Estimates for ideal, clean interfaces

SrGa2Te4(010) with a Pm(0001) overlayer by ML-r²SCAN+rVV10 (remark: this method failed a lab check: work of separation) → ideal work of separation (W_sep) 1.45 J/m²
CuBSe2(101) with a Ta2GaC(0001) overlayer by ML-r²SCAN+rVV10 (remark: this method failed a lab check: work of separation) → ideal work of separation (W_sep) 2.82 J/m²
Nb(110) on top of Si2N2O(010) by ML-r²SCAN+rVV10 (remark: this method failed its lab check) → separation work 2.79 J/m²
DyNiSb(100) with a HoAs(100) overlayer by ML-r²SCAN+rVV10 (remark: this method failed a lab check: work of separation) → ideal work of separation (W_sep) 1.57 J/m²
P4/nmm LaCuOS(001) on Pm-3m KHgF3(100) by ML-r²SCAN+rVV10 → ideal work of separation (W_sep) 1.42 J/m²
AlN(10-10) with a LuPO4(110) overlayer by ML-r²SCAN+rVV10 → ideal work of separation (W_sep) 1.27 J/m²
P42/mnm TaO2(101) on Pm-3m FeRh(110) by ML-r²SCAN+rVV10 → ideal work of separation (W_sep) 2.24 J/m²
Na(100) with a CuAu3(100) overlayer by ML-r²SCAN+rVV10 → ideal work of separation (W_sep) 1.54 J/m²
CuBr(111)A with a Hf5Si3(0001) overlayer by ML-r²SCAN+rVV10 (remark: this method failed a lab check: work of separation) → ideal work of separation (W_sep) 2.66 J/m²
Ca4P2O(001) with a Ba5Sb4(100) overlayer by ML-r²SCAN+rVV10 → ideal work of separation (W_sep) 0.56 J/m²
ZnCN2(110) with an Ir2P(100) overlayer by ML-r²SCAN+rVV10 (remark: this method failed a lab check: work of separation) → ideal work of separation (W_sep) 1.28 J/m²
ThSe2(001) with a Bi(0001) overlayer by ML-r²SCAN+rVV10 (remark: this method failed a lab check: work of separation) → ideal work of separation (W_sep) 0.63 J/m²
Pm-3m CoGa(110) on I4/mcm BaTe2(112) by ML-r²SCAN+rVV10 (remark: this method failed a lab check: work of separation) → ideal work of separation (W_sep) 1.13 J/m²
P4/mmm CuAu(101) on C2/c BiO2(100) by ML-r²SCAN+rVV10 (remark: this method failed a lab check: work of separation) → ideal work of separation (W_sep) 0.68 J/m²
CuAu(101) on top of B-terminated HfB2(0001) by ML-r²SCAN+rVV10 (remark: this method has passed no lab check, and failed one on pairs that react) → separation work 3.27 J/m²
Pt3Te4(0001) with a TmAu(100) overlayer by ML-r²SCAN+rVV10 → ideal work of separation (W_sep) 2.28 J/m²
Dy2O2Te(101) with a TaNi2(110) overlayer by ML-r²SCAN+rVV10 (remark: this method failed a lab check: work of separation) → ideal work of separation (W_sep) 1.85 J/m²
TbAsO4(110) with an YGe(001) overlayer by ML-r²SCAN+rVV10 (remark: this method failed a lab check: work of separation) → ideal work of separation (W_sep) 1.16 J/m²
BeSe(100) with a c-BN(100) overlayer by ML-r²SCAN+rVV10 → ideal work of separation (W_sep) 2.62 J/m²
InTe(110) with a TiSi2(111) (Fddd) overlayer by ML-r²SCAN+rVV10 → ideal work of separation (W_sep) 0.92 J/m²
P4/nmm Bi2OS2(001) on P-3m1 MgAl2C2(0001) by ML-r²SCAN+rVV10 → ideal work of separation (W_sep) 0.75 J/m²
Ag3AsS4(010) with a Rh2P(111) overlayer by ML-r²SCAN+rVV10 (remark: this method failed a lab check: work of separation) → ideal work of separation (W_sep) 1.36 J/m²
HfS2(0001) with a TiAl(101) overlayer by ML-r²SCAN+rVV10 (remark: this method failed a lab check: work of separation) → ideal work of separation (W_sep) 1.15 J/m²
Pnnm CrB4(001) on P-31m SrSb2O6(10-11) by ML-r²SCAN+rVV10 (remark: this method failed a lab check: work of separation) → ideal work of separation (W_sep) 2.16 J/m²
Y(0001) on AlPO4(10−12) (berlinite structure) by ML-r²SCAN+rVV10 (remark: this method failed a lab check: a work of adhesion's change between two substrates) → separation work 1.94 J/m²
YZn(111) with a NbPd3(101) overlayer by ML-r²SCAN+rVV10 → ideal work of separation (W_sep) 3.69 J/m²
Ca4Bi2O(001) with a W5Si3(100) overlayer by ML-r²SCAN+rVV10 (remark: this method failed a lab check: work of separation) → ideal work of separation (W_sep) 1.49 J/m²
C2/m NbAs2(001) on Pm-3m NdCd(111) by ML-r²SCAN+rVV10 → ideal work of separation (W_sep) 3.3 J/m²
Pd3Te2(110) with a bcc W(110) overlayer by ML-r²SCAN+rVV10 → ideal work of separation (W_sep) 3.75 J/m²
TaN(10-11) (P-62m) with a PrHg(110) overlayer by ML-r²SCAN+rVV10 → ideal work of separation (W_sep) 2.47 J/m²
VFeSb(110) with a BaCu2O2(001) overlayer by ML-r²SCAN+rVV10 → ideal work of separation (W_sep) 1.63 J/m²
CuAu(101) on top of PdSi(011) by ML-r²SCAN+rVV10 (remark: this method has passed no lab check, and failed one on pairs that react) → separation work 2.42 J/m²